Values estimated by a neural network (not first-principles results):

Sr₃LaAsSe₃ [I4̄3m] by ML-r2SCAN+rVV10 => estimated band gap 1.45 eV
calcium zirconium oxide Ca₂ZrO₄ [Pbam], Rh replacing Ca by ML-DD-RSH-CAM (remark: further charges may be stable) => transition level above valence band (0/-1) 5.36 eV
N8F6Br2I3S6 [Cmcm] by ML-r2SCAN+rVV10 => plasma frequency 1.36 eV
C₄H₄N₆S₂ [C2/c] by ML-HSE06 => electronic permittivity 3.18
Li₄AlTlO₂N₂(100) surface [Pmmn] by ML-r2SCAN => surface energy 0.89 J/m2
calcium digermanide [P3̄m1] by ML-r2SCAN => plasma frequency 1.66 eV
Sr₃SbAs(213) surface [I4̄2d], from the bulk band edges by ML-r2SCAN+rVV10 => ionization potential 3.27 eV
TmAl5Sn2B [P3m1] by ML-r2SCAN => formation energy -0.12 eV/atom
hafnium vanadium oxide HfV₄O₁₂ [Pbcn], Oᵢ migration, path: the easiest by ML-HSE06 on a learned potential's paths => migration barrier 1.10 eV
LaAlₓY₁₋ₓO₃ (x = 0.25)/CaₓPb₁₋ₓZrO₃ (x = 0.5) heterojunction (substrate: KTa₀.₅Sb₀.₅O₃(001)) by an ML model of a dielectric-dependent hybrid with spin–orbit coupling (remark: this method failed a lab check) => hole barrier from the first layer into the second -0.98 eV
amorphous Al69Mg31 oxide by ML-r2SCAN with HSE06's shift (remark: a learned potential made the glass; this method failed a lab check) => estimated Tauc gap 5.09 eV
Th4Ir2CN [P-3m1] by ML-r2SCAN => shear modulus 39.9 GPa
Al0.1875Ga0.8125As/In0.25Ga0.75P on MgS(001) by ML-HSE06 with spin–orbit coupling (remark: this method failed a lab check) => electron barrier from the first layer into the second 0.12 eV
potassium platinum hydride K₂PtH₄ [P4₂/mnm] by ML-r2SCAN => electron effective mass 0.89 m_e
neodymium gold oxide Nd₃AuO₆ [P2] by ML-r2SCAN+rVV10 => formation energy -2.94 eV/atom
1L-WSe₂ supported on Fe(100) by ML-r2SCAN+rVV10 => unrelaxed work of separation 0.95 J/m²